ML-DFT (r2SCAN) gives ScTiMg₂(211) in Fm-3m a surface energy of 1.25 J/m².
ML-r²SCAN with HSE06 band edges predicts that a Sr(Ag) center in Rb₂Ag₄S₃ in C2/m (remark: further charges may be stable) has a transition level above valence band (+1/0) of 0.87 eV.
ML-DFT (r2SCAN) predicts that La₄CoCu₃ in Pmm2 has an estimated band gap of 0.00 eV.
an ML model of a dielectric-dependent hybrid+SOC gives the β-(Al₀.₇₅Ga₀.₂₅)₂O₃/β-Al₀.₂₅In₀.₂₅Ga₁.₅O₃ heterojunction on a (−201) β-Al₁.₅In₀.₅O₃ substrate (remark: this method failed a lab check) an electron barrier from the first layer into the second of -1.07 eV.